Surrogate-model predictions

According to ML-predicted r2SCAN+rVV10, P4132 Nb3Al2C(100) on P63/mmc VP(10-10) has a work of separation of 3 J m⁻².

At the ML-predicted r2SCAN+rVV10 level, P-421c Pd4Se(001) on I-42m Cu2ZnGeS4(001) (remark: this method failed a lab check: work of separation) shows a work of separation of 1.8 J m⁻².

According to ML-predicted r2SCAN+rVV10, I4/mmm MoSi2(001) on Pm-3m TiTc(100) has a work of separation of 6.6 J m⁻².

At the ML-predicted r2SCAN+rVV10 level, Sn(110) [I41/amd] grown on AlSb(110) [F-43m] (remark: this method failed a lab check: work of separation) shows a work of separation of 1 J m⁻².

At the ML-predicted r2SCAN+rVV10 level, NbIr3(110) [Pm-3m] grown on Sr3P4(010) [Fdd2] (remark: this method failed a lab check: work of separation) shows a work of separation of 3.4 J m⁻².

According to ML-predicted r2SCAN+rVV10, Zr(0001) in contact with NaTaO3(001) (remark: this method failed a lab check: a work of adhesion's change between two substrates) has a work of separation of 2.3 J m⁻².

At the ML-predicted r2SCAN+rVV10 level, P63/mmc Ta2AlC(0001) on P-43m Cu3VSe4(110) (remark: this method failed a lab check: work of separation) shows a work of separation of 2.2 J m⁻².

According to ML-predicted r2SCAN+rVV10, Pd(001) on TaC(001) (rock salt structure) (remark: this method has passed no lab check, and failed one on pairs that react) has a work of separation of 3.3 J m⁻².

According to ML-predicted r2SCAN+rVV10, NiB(010) [Cmcm] grown on VTc(111) [Pm-3m] has a work of separation of 4.4 J m⁻².

At the ML-predicted r2SCAN+rVV10 level, CaSO4(100) [Cmcm] grown on RbSmO2(0001) [R-3m] shows a work of separation of 0.4 J m⁻².

According to ML-predicted r2SCAN+rVV10, ZrPtGe(100) [Pnma] grown on TiSi2(001) [Cmcm] has a work of separation of 3.3 J m⁻².

According to ML-predicted r2SCAN+rVV10, AuSn(10-11) [P63/mmc] grown on Y5Ge3(10-10) [P63/mcm] has a work of separation of 2.7 J m⁻².